Estimated by a model fitted to DFT

- beta-Si3N4 (P63/m), nearest-neighbour configuration of substitutional Fe on the Si site and B at a site normally held by Si: surrogate HSE06 binding energy (positive if they attract) (B_Si(-1) + Fe_Si(0) → B_Si–Fe_Si(-1)) 0.38 eV
- monoclinic HfO2, nearest-neighbor pair of Zr at a Hf site and Te substituting for O: ML-predicted HSE06 binding energy (positive if they attract) (Te_O(+4) + Zr_Hf(0) → Te_O–Zr_Hf(+4)) 0.18 eV
- bixbyite In2O3, nearest-neighbour pair of Al occupying one In site and Cu at an interstitial site: estimated HSE06 binding energy (positive if they attract) (Fermi level at mid-gap) 0.52 eV
- Hf0.5Zr0.5O2 in hafnia's polar orthorhombic form, with Hf and Zr in alternate (001) planes, Ca_Hf-Y_Zr pair: ML-predicted HSE06 binding energy for all-neutral constituents 0.62 eV
- hafnon, HfSiO4, nearest-neighbor pair of niobium on the hafnium site and chlorine on the oxygen site: estimated HSE06 association energy for Cl_O(+1) + Nb_Hf(-1) → Cl_O–Nb_Hf(0) 1.03 eV
- θ-Al2O3, nearest-neighbor pair of lanthanum at an aluminum site and a fluorine atom occupying an oxygen site: ML-estimated HSE06 pair binding energy at total charge -1 1.47 eV
- α-quartz SiO2, Ba on Si's site next to a vacancy of Si: ML-HSE06 energy gain upon Ba_Si(-2) + v_Si(-2) → Ba_Si–v_Si(-4) 0.74 eV
- rutile SnO2 (P42/mnm), complex of a single Ta atom replacing Sn and a single Be atom replacing Sn at nearest-neighbour separation: ML-HSE06 complex binding energy for total charge -1 1.29 eV
- cubic BN, Mn_B-Cl_i pair: ML-estimated HSE06 energy released by the reaction Mn_B(+1) + Cl_i(+1) → Mn_B–Cl_i(+2) 0.1 eV
- wurtzite GaN, Cl on N's site next to Ta on Ga's site: ML-HSE06 pair binding energy (Cl_N(+2) + Ta_Ga(+2) → Cl_N–Ta_Ga(+4)) -1.84 eV
- wurtzite ZnO, Cl occupying one O site and the Cl_i defect on neighbouring sites: ML-predicted HSE06 binding energy for all-neutral constituents -0.62 eV
- c-Si, Cd substituting for Si in the first coordination shell of the Cu_i defect: ML-predicted HSE06 fixed-charge binding energy for Cd_Si(-2) + Cu_i(+1) → Cd_Si–Cu_i(-1) 1.2 eV
- 4H-SiC, substitutional Ge on the Si site directly beside K occupying one C site: ML-estimated HSE06 neutral complex dissociation energy 0.39 eV
- monoclinic ZrO2 (P21/c), B on Zr's site next to Ga on Zr's site: ML-predicted HSE06 binding energy (positive if they attract) (Fermi level at the host's own trapped hole's level) 1.11 eV
- rhombohedral LaAlO3, Ge occupying one La site in the first coordination shell of the C_O substitutional defect: ML-predicted HSE06 binding energy, neutral complex from neutral partners 2.71 eV
- zinc-blende SiGe, S replacing a Si atom paired with a Na_i interstitial, an ordered alloy: estimated HSE06 Fermi-level-dependent binding energy at the valence band's top -0.6 eV
- orthorhombic Si2N2O, nearest-neighbour configuration of the Ca_Si substitutional defect and F occupying one N site: ML-predicted HSE06 binding energy (positive if they attract) (Ca_Si(0) + F_N(+2) → Ca_Si–F_N(+2)) 2.13 eV
- Cu2O (Pn-3m), substitutional C on the Cu site as a nearest neighbour of a vacancy left by a missing Cu atom: ML-HSE06 neutral complex dissociation energy 1.99 eV
- InGaZnO4 (P2/m), substitutional Zn on the Ga site immediately neighbouring a single Zn vacancy, an ordered alloy: ML-HSE06 equilibrium binding energy at the conduction band's bottom -0.69 eV
- bixbyite Y2O3, Te_O-V_Y complex: surrogate HSE06 E_B (neutral) 5.13 eV